Estimates for ideal, clean interfaces

surrogate r2SCAN+rVV10 gives cubic InSb(110) covered by hexagonal TaB<sub>2</sub>(10-11) (remark: this method failed a lab check: work of separation) a separation work of 1.07 J m⁻².
surrogate r2SCAN+rVV10 gives rhombohedral LaCuO<sub>3</sub>(01-12) covered by tetragonal Ni<sub>3</sub>P(100) a separation work of 3.14 J m⁻².
surrogate r2SCAN+rVV10 predicts that bcc Cs(110) covered by cubic TiRu(111) has a separation work of 1.06 J m⁻².
surrogate r2SCAN+rVV10 predicts that hexagonal HfB<sub>2</sub>(0001) covered by L12 NbRh<sub>3</sub>(110) has a separation work of 6.07 J m⁻².
surrogate r2SCAN+rVV10 gives P21/c Ca3WO6(10-1) on Pm-3m Mg3NF3(100) a separation work of 1.04 J m⁻².
surrogate r2SCAN+rVV10 gives Pnma MoGe2(001) on Fm-3m CsH(110) (remark: this method failed a lab check: work of separation) a separation work of 1.27 J m⁻².
surrogate r2SCAN+rVV10 predicts that cubic CoGa(110) covered by trigonal Ti<sub>2</sub>O(10-10) has a separation work of 4.17 J m⁻².
surrogate r2SCAN+rVV10 gives Pm-3m TiIr3(100) on P6/mmm ZrB2(11-20) a separation work of 5.35 J m⁻².
surrogate r2SCAN+rVV10 gives trigonal CaCd<sub>2</sub>As<sub>2</sub>(0001) covered by cubic GaP(111)B a separation work of 1.2 J m⁻².
surrogate r2SCAN+rVV10 predicts that tetragonal WSi<sub>2</sub>(001) covered by tetragonal ZrAl<sub>3</sub>(001) has a separation work of 3.06 J m⁻².
surrogate r2SCAN+rVV10 predicts that cubic Rb<sub>2</sub>S(111) covered by monoclinic ZrO<sub>2</sub>(110) has a separation work of 0.63 J m⁻².
surrogate r2SCAN+rVV10 predicts that cubic La(111) covered by orthorhombic TiGe<sub>2</sub>(010) has a separation work of 2.45 J m⁻².
surrogate r2SCAN+rVV10 predicts that tetragonal LuVO<sub>4</sub>(100) covered by hexagonal Sm(0001) (remark: this method failed a lab check: work of separation) has a separation work of 2.11 J m⁻².
surrogate r2SCAN+rVV10 predicts that orthorhombic Ag<sub>3</sub>PS<sub>4</sub>(010) covered by fcc Al(111) (remark: this method failed a lab check: work of separation) has a separation work of 0.86 J m⁻².
surrogate r2SCAN+rVV10 gives hexagonal SrAgP(10-10) covered by rhombohedral RbErS<sub>2</sub>(10-14) a separation work of 0.7 J m⁻².
surrogate r2SCAN+rVV10 gives P63/mmc Ti2GaC(0001) on I-42d CaGeN2(101) (remark: this method failed a lab check: work of separation) a separation work of 2.93 J m⁻².
surrogate r2SCAN+rVV10 gives Pm-3m YZn(111) on Im-3m Cs(111) a separation work of 0.77 J m⁻².
surrogate r2SCAN+rVV10 gives antifluorite Li<sub>2</sub>O(111) covered by rhombohedral NiS(11-20) (remark: this method failed a lab check: work of separation) a separation work of 0.5 J m⁻².
surrogate r2SCAN+rVV10 predicts that R-3m HgIn(10-14) on Fd-3m Bi2Ru2O7(111) has a separation work of 1.47 J m⁻².
surrogate r2SCAN+rVV10 predicts that hexagonal GaN(10-10) covered by tetragonal Hf<sub>2</sub>Ge(112) (remark: this method failed a lab check: work of separation) has a separation work of 3.23 J m⁻².
surrogate r2SCAN+rVV10 gives hexagonal VB<sub>2</sub>(10-11) covered by monoclinic Ni<sub>3</sub>Sn<sub>4</sub>(100) a separation work of 3.06 J m⁻².
surrogate r2SCAN+rVV10 gives orthorhombic Ag<sub>3</sub>PSe<sub>4</sub>(110) covered by tetragonal SrO<sub>2</sub>(001) a separation work of 0.32 J m⁻².
surrogate r2SCAN+rVV10 gives tetragonal PbTiO<sub>3</sub>(100) covered by AlB2-type YSi<sub>2</sub>(10-11) (remark: this method failed a lab check: work of separation) a separation work of 1.38 J m⁻².
surrogate r2SCAN+rVV10 gives Pmmn Cu3Al(100) on Pnma BaSi2O5(100) (remark: this method failed a lab check: work of separation) a separation work of 0.42 J m⁻².
surrogate r2SCAN+rVV10 predicts that trigonal Ag<sub>2</sub>F(01-11) covered by A15 Cr<sub>3</sub>Si(110) has a separation work of 3.25 J m⁻².
surrogate r2SCAN+rVV10 predicts that monoclinic MgV<sub>2</sub>O<sub>6</sub>(001) covered by rhombohedral NaRhO<sub>2</sub>(10-14) has a separation work of 1.26 J m⁻².
surrogate r2SCAN+rVV10 predicts that AgMg(110) on MoSi-ended Mo3Si(001) (A15 structure) (remark: this method has passed no lab check, and failed one on pairs that react) has an ideal work of separation (W<sub>sep</sub>) of 2.51 J m⁻².
surrogate r2SCAN+rVV10 predicts that L12 NbRh<sub>3</sub>(100) covered by rhombohedral Ni<sub>3</sub>S<sub>2</sub>(10-11) has a separation work of 3.19 J m⁻².
surrogate r2SCAN+rVV10 predicts that tetragonal SrS<sub>2</sub>(100) covered by monoclinic SrNb<sub>2</sub>O<sub>6</sub>(011) has a separation work of 0.91 J m⁻².
surrogate r2SCAN+rVV10 predicts that cubic La<sub>2</sub>Hf<sub>2</sub>O<sub>7</sub>(110) covered by orthorhombic LaGaO<sub>3</sub>(100) has a separation work of 0.98 J m⁻².
surrogate r2SCAN+rVV10 predicts that cubic CoAl<sub>2</sub>O<sub>4</sub>(110) covered by B2 HoRh(110) (remark: this method failed a lab check: work of separation) has a separation work of 2.56 J m⁻².
surrogate r2SCAN+rVV10 gives hexagonal ScB<sub>2</sub>(11-20) covered by hexagonal Cd(0001) a separation work of 1.83 J m⁻².